Rough figures, taken from calculations and perturbed at random

Au [Fm-3m], Re substituting Au and migrating via a Au vacancy, fcc; approximate r2SCAN; migration energy (in all three dimensions) 1.05 eV